Rough figures, taken from calculations and perturbed at random

Crystal; Symmetry; System; Method; Remark; Result
InGaZnO4; P2/m; Ga_Zn-V_Zn complex, an ordered alloy; approximate HSE06; "the host may rearrange around Ga_Zn–v_Zn(+2); a lower state of Ga_Zn–v_Zn(+2) may be missing"; transition level above valence band (+2/-1) 0.26 eV
wurtzite AlN; -; Ca atom occupying an Al site paired with a N vacancy; approximate HSE06; -; binding energy (positive if they attract) (Ca_Al(0) + v_N(+2) → Ca_Al–v_N(+2)) 3.13 eV
monoclinic HfO2; -; V_Hf vacancy next to an O vacancy; approximate HSE06; -; ε(-2/-3) referenced to the valence band edge 5.2 eV
diamond cubic Si; Fd-3m; Ga replacing a Si atom beside Ga in place of one Si atom; approximate HSE06; -; E_B (neutral) 0.76 eV
beta-Ga2O3; -; complex of C in place of one O atom and Fe in place of one Ga atom; approximate HSE06; "the host may rearrange around C_O–Fe_Ga(+5); C_O–Fe_Ga(+5) may not be converged"; reaction energy gain for C_O(+4) + Fe_Ga(+1) → C_O–Fe_Ga(+5) 1.48 eV
baddeleyite (ZrO2); -; Sr on the Zr site beside a Sr_Zr substitution; approximate HSE06; "the host may rearrange around Sr_Zr–Sr_Zr(0); the host may rearrange around Sr_Zr(0)"; association energy for Sr_Zr(0) + Sr_Zr(0) → Sr_Zr–Sr_Zr(0) 1.14 eV
wurtzite GaN; -; nearest-neighbour configuration of the C-on-N substitution and the V_Ga defect; approximate HSE06; "C_N–v_Ga(+2) can rearrange into a lower defect; C_N–v_Ga(0) can rearrange into a lower defect; C_N–v_Ga can rearrange into a lower defect"; +2/0 level, VBM-referenced 1.53 eV
α-Al2O3; -; Ge occupying one Al site and one C atom in place of a host Al atom side by side; approximate HSE06; "C_Al–Ge_Al(-4) can rearrange into a lower defect; C_Al–Ge_Al(-4) has rearranged away from the named sites; the host may rearrange around C_Al–Ge_Al(-4); C_Al–Ge_Al(-4) may not be converged; C_Al–Ge_Al(-6) has rearranged away from the named sites; some electrons of C_Al–Ge_Al(-6) may be the host's own; C_Al–Ge_Al(-6) may not be converged"; transition level for -4/-6 relative to the VBM 7.69 eV
4H-SiC; -; Be replacing a Si atom next to Cl on the C site; approximate HSE06; -; location of ε(+1/0) above the valence band edge 2.53 eV
bixbyite In2O3; Ia-3; Si_In substitution paired with an O interstitial; approximate HSE06; -; E(+1/-1) − E_VBM 2.21 eV
zinc-blende GaAs; -; Pt(i) in the 0 charge state; approximate HSE06; -; migration barrier (in all three dimensions) 1.06 eV
α-quartz SiO2; -; S_O-Zr_Si pair; approximate HSE06; -; CBM-referenced depth of ε(+1/0) 5.92 eV
HfZrO4; Pc; first-neighbour pair formed by Y occupying one Hf site and one F atom in place of a host O atom, an ordered alloy; approximate HSE06; -; pair binding energy for a Fermi level at the conduction band's bottom 0.21 eV
SnO2; -; interstitially diffusing Co with charge +2, rutile, unpaired electrons: 3; approximate HSE06; -; long-range migration barrier (along [0 0 1]) 0.18 eV
B4 ZnO; -; Al on Zn's site next to Sn on Zn's site; approximate HSE06; -; binding energy (positive if they attract) (Fermi level at the conduction band's bottom) -0.2 eV
sinoite (Si2N2O); -; complex of P at a site normally held by Si and P on the Si sublattice at nearest-neighbour separation; approximate HSE06; -; charge-neutral pair binding energy 3.39 eV